Estimated by a model fitted to DFT

We ran ML-estimated HSE06 on Sb on Zr's site next to Y on Zr's site in monoclinic ZrO2 (P21/c) and found that its binding energy with pair and constituents neutral is 3.69 eV.
We ran ML-predicted r2SCAN on the Re_Ga–V_Ga complex [-3] in GaN (wurtzite) and found that its rate-limiting migration barrier is 2.57 eV.
When a nearest-neighbor pair of a F interstitial and P on the O site in α-Al2O3 is calculated with estimated HSE06, the pair binding energy at total charge -1 is 0.65 eV.
When Sb on In's site next to interstitial Mn in zinc-blende InP is calculated with ML-HSE06 (remark: shallow levels aren't counted), the ε(+1/0) above the valence band maximum is 1.25 eV.
We ran ML-predicted HSE06 on the Mn_Hf-Li_i pair in o-HfO2 (Pca21) (remark: shallow levels aren't counted) and found that its -1/-2 level relative to the VBM is 4.55 eV.
We ran ML-estimated HSE06 on the nearest-neighbour pair of the H_i defect and the Cl-on-Si substitution in silicon and found that its binding energy in the neutral charge state is 2.42 eV.
We ran ML-estimated HSE06 on S in place of one N atom paired with a Li_i interstitial in wurtzite AlN (P63mc) and found that its binding energy (positive if they attract) (S_N(0) + Li_i(+1) + e⁻ → S_N–Li_i(0)) is 1.13 eV.
When Y on Si's site next to interstitial Cu in α-quartz SiO2 is calculated with ML-predicted HSE06, the stabilization energy of the pair in Y_Si(0) + Cu_i(+1) → Y_Si–Cu_i(+1) is 2.34 eV.
We ran ML-HSE06 on a complex of substitutional Te on the O sublattice and a Mn atom at an interstitial site in β-Ga2O3 (remark: shallow levels aren't counted) and found that its thermodynamic +1/0 level above the valence band is 3.61 eV.
We ran ML-predicted HSE06 on the Lu-on-B substitution next to C on the As sublattice in c-BAs and found that its neutral binding energy is 1.02 eV.
We ran surrogate HSE06 on a nearest-neighbor pair of a N atom at an interstitial site and K replacing a Hf atom in HfSiO4 (I41/amd) and found that its Fermi-level-dependent binding energy at the conduction band's bottom is -1.77 eV.
When the 1NN complex of Cu at an interstitial site with one Nb atom in place of a host Sr atom in tetragonal SrTiO3 is calculated with estimated HSE06, the binding energy (positive if they attract) (between neutral defects) is 0.42 eV.
When Mo occupying one S site directly beside an extra Ni atom between lattice sites in 2H-MoS2 (P63/mmc) is calculated with ML-predicted HSE06 (remark: shallow levels aren't counted), the transition level above valence band (+2/+1) is 0.35 eV.
When the N_Te substitutional defect and an empty Cd lattice site on neighbouring sites in zinc-blende CdTe is calculated with surrogate HSE06, the binding energy (attraction positive) for N_Te(-1) + v_Cd(0) → N_Te–v_Cd(-1) is 0.09 eV.
We ran surrogate HSE06 on the 1NN complex of the N-on-C substitution with an interstitial Cu atom in 3C-SiC and found that its binding energy with pair and constituents neutral is 0.99 eV.
When vacancy-assisted Re on Zn sites (with V_Zn) in charge state -2 in ZnO (P63mc) (wurtzite) is calculated with ML-predicted r2SCAN, the migration barrier is 1.67 eV.